This document contains no calculations or measurements, only machine-learned estimates of what each named method would give. Some random noise has been added.

ML-predicted DFT-r2SCAN work of separation for V-terminated V₃Si(001) coated with W(110), with 1.00 ML of H at the boundary (remark: not checked against measurements): about 2.74 J/m2.
ML-predicted DFT-r2SCAN relaxed work of separation (impurity left on the energetically preferred surface) for the Mo(110)/TaN-terminated Ta₂N(112̄1) boundary decorated with 7.8e14 F atoms per square centimetre (remark: not checked against measurements): about 0.9 J/m2.
The association energy for neutral defects (positive if bound) obtained with ML-predicted DFT-HSE06 for the (Zn_i–Pt_i) defect complex in diamond cubic silicon is 1.2 eV.
In ML-predicted r2SCAN+rVV10, the separation energy per unit area (after relaxation, impurity kept on the side that minimizes the energy) associated with In(101) on YAlO₃(100) with Al impurities at 9.6e14 cm⁻² trapped beneath the film (remark: this method failed a lab check: a work of adhesion's change between two substrates) is about 1.3 J/m2.
Using ML-predicted r2SCAN+rVV10, we find that the interfacial work of separation for the TiN(001)/Ta₂C(011̄1) stack with 2.9 atoms/nm² of S between the layers (remark: this method has passed no lab check, and failed one on pairs that react) is 0.5 J/m2.
Estimated association energy (energy released on pairing) for neutral pair from neutral constituents for a complex of Si substituting for S and Re substituting for W (Si_S–Re_W) in 2H-WS₂ (P6₃/mmc) (ML-predicted DFT-HSE06): 0.81 eV.
For reference, the ML-predicted DFT-HSE06 Eb for neutral defects (positive means attraction) for S on Si's site next to S on Si's site in zinc-blende SiGe (F-43m, an ordered alloy) is about 0.62 eV.
ML-predicted DFT-HSE06 predicts the complex binding energy for neutral pair from neutral constituents (positive if bound) for the N–F complex (N_Si–Fᵢ) in zinc-blende SiGe (an ordered alloy) to be about 2.1 eV.
ML-predicted DFT-HSE06 puts the binding energy (positive if they attract) (between neutral defects) for Mn on Si's site next to interstitial F in zinc-blende SiGe (F-43m, an ordered alloy) at 1.34 eV.
The table lists the ML-predicted DFT-HSE06 binding energy (positive if they attract) (between neutral defects) for the F_i–Co_i center in zincblende Si0.5Ge0.5 (compositionally ordered alloy) as 1.1 eV.
We consider Ga on Ge's site next to interstitial Au in diamond-cubic Ge (Fd-3m), for which the ML-predicted DFT-HSE06 E_bind (positive means attraction) for neutral defects is 0.6 eV.
If ML-predicted DFT-HSE06 is used for an aluminum-for-silicon substitution next to a manganese-for-silicon substitution (Al_Si–Mn_Si) in zinc-blende SiGe (ordered alloy), the resulting association energy (energy cost of separating the pair) for neutral pair from neutral constituents is 0.6 eV.
As for the Cr(110)/baddeleyite-structured ZrO₂(111) interface after the addition of H impurities at 1.0e15 cm⁻² (remark: not checked against measurements), the work of separation (relaxed, with the impurity staying on whichever surface gives the lower energy) with ML-predicted DFT-r2SCAN comes out at about 1.10 J/m2.
